Values estimated by a neural network for real and hypothetical materials:

Q: What does ML-RPBE give for the (001) surface plane of Ga<sub>2</sub>Sr<sub>3</sub>O<sub>6</sub> in I4/mmm, tetragonal?
A: The adsorption energy of OH by RPBE is 1.61 eV.

Q: What does ML-HSE06 give for ScCeNa<sub>2</sub>S<sub>4</sub> in R3m, rhombohedral?
A: The predicted band gap is 2.35 eV.

Q: What does ML-r2SCAN give for AuInMgS<sub>4</sub> in Fd-3m, cubic (T = 300 K)?
A: The isotopically pure lattice thermal conductivity is 3.08 W/(m K).

Q: What does ML-HSE06 + spin-orbit coupling give for Si0.09375Ge0.90625/In0.5Ga0.5P on GaAs(001) (remark: this method failed a lab check)?
A: The electron barrier from the first layer into the second is 0.19 eV.

Q: What does ML-r2SCAN give for the (0001) surface plane of silver tantalate in R-3, rhombohedral?
A: The ionization energy is 5.47 eV.

Task: estimate the ML-HSE06 result for SrThAt6 in Pmma.
Answer: predicted band gap 2.36 eV

Task: estimate the ML-r²SCAN+rVV10 result for Ni<sub>2</sub>B(101) with a Ru(0001) overlayer (remark: this method failed a lab check).
Answer: work of separation 4.82 J/m²

Task: estimate the ML-r²SCAN+rVV10 result for monolayer MoSSe (S side down) on PdBi2.
Answer: unrelaxed work of separation 0.40 J/m²